ML estimates for possibly hypothetical materials (not calculations):

Crystal  Symmetry  System  Theory  Remark  Result
glassy Si₀.₆₁Al₀.₃Hf₀.₀₉O₁.₈₅  -  -  ML-r2SCAN meta-GGA  a learned potential made the glass  predicted band gap (tail states included) 4.52 eV
tetragonal Mg₂CoP (magnesium cobalt phosphide)  P4/mmm, #123  -  ML-r2SCAN meta-GGA  -  rigidity modulus 43.1 GPa
CaRuGe  P4/nmm  -  ML-r2SCAN meta-GGA  -  plasma energy ħω_p 1.82 eV
PrNbAl2O7  C2/c  -  ML-r2SCAN meta-GGA  -  electron band mass 3.6 m_e
CrUOSe2  C2/m  (100) surface  ML-r2SCAN meta-GGA  -  WF 4.43 eV
Sc2ZrCuO  P4/mmm  -  ML-HSE06 hybrid DFT  -  predicted electronic band gap 0.00 eV
rhombohedral Ca₂Sc₂O₅ (calcium scandium oxide)  R3m, #160  neutral vacancy on the oxygen sublattice, O-rich  ML-r2SCAN meta-GGA  -  formation energy 6.56 eV
monoclinic Be3 Cd1 Mg4 Se2 Te6(102̄) surface  P2, #3  -  ML-r²SCAN+rVV10  -  surface formation energy 0.49 J/m2
rhombohedral Li₄Sn₃Se₈ (lithium tin selenide)  R3̄m, #166  -  ML-HSE06 hybrid DFT  -  ion-clamped dielectric constant 6.93
monoclinic ScUN₃ (scandium uranium nitride)  P2₁/m, #11  -  ML-r2SCAN meta-GGA  -  electron band mass 2.33 m_e
hexagonal Y-Ag-Ga compound YAg₆Ga₄  P6̄m2, #187  -  ML-r2SCAN meta-GGA  -  B_0 94 GPa
glassy Ge₁₂Se₂₄Si₄₅Te₁₉  -  -  an ML model of a learned potential  -  mass per unit volume 3.86 g cm⁻³
glassy Nb₀.₆₅Al₀.₃₅O₂.₁₅  -  -  ML-r²SCAN+rVV10  a learned potential made the glass  density (d) 4.04 g cm⁻³
tetragonal Sc-Al-Ni-Pt compound Sc₁₀AlNiPt₈  P4/mmm, #123  -  ML-r2SCAN meta-GGA  -  rigidity modulus 44.2 GPa
orthorhombic Hf₃PdSb₇ (hafnium palladium antimonide)  Pmm2, #25  -  ML-r2SCAN meta-GGA  -  predicted electronic band gap 0.00 eV
orthorhombic Ca₂ZnP₂ (calcium zinc phosphide)  Cmc2₁, #36  (130)-oriented surface  an ML model of the study of adsorption in HSE06 (starting from r²SCAN's structures)  -  energy of sulfur adsorption with the Heyd–Scuseria–Ernzerhof (HSE06) functional -0.94 eV
triclinic C₁₆H₂₄Br₂N₄O₂S₂  P1̄, #2  bromine interstitial migration, ion charge: 2, path: the easiest  ML-r²SCAN on a learned potential's paths  -  barrier height for migration 0.50 eV
glassy Si₀.₆₂Al₀.₂Y₀.₁₈OxNy (N/(N+O) = 0.26)  -  -  ML-r2SCAN meta-GGA  a learned potential made the glass  predicted band gap (tail states included) 3.68 eV
glassy Al₀.₂₉Hf₀.₂₇Y₀.₂₆Nb₀.₁₈O₁.₈₁₅  -  -  ML-r²SCAN+rVV10  a learned potential made the glass  density (d) 5.93 g cm⁻³
orthorhombic Y-Sn-Al compound Y₆Sn₂Al  Immm, #71  -  ML-r2SCAN meta-GGA  -  plasma energy ħω_p 1.41 eV
sigma-Ta₁₁Pt₄(101) surface  -  -  ML-r2SCAN meta-GGA  -  surface formation energy 2.82 J/m2
monoclinic SrMgAg₂F₆ (strontium magnesium silver fluoride)  P2₁/c, #14  -  ML-r2SCAN meta-GGA  -  electron band mass 0.55 m_e
β-(Al₀.₁₂₅Ga₀.₈₇₅)₂O₃/β-Al₁.₂₅In₀.₂₅Ga₀.₅O₃ on β-AlGaO₃(2̄01)  -  -  an ML model of a dielectric-dependent hybrid + SOC  this method failed a lab check  band offset VBM(β-Al₀.₂₅Ga₁.₇₅O₃) − VBM(β-Al₁.₂₅In₀.₂₅Ga₀.₅O₃) 0.04 eV
Ta (110) deposited on MgF₂ (110) (rutile structure)  -  -  ML-r²SCAN+rVV10  this method failed a lab check  interface separation energy 0.82 J/m2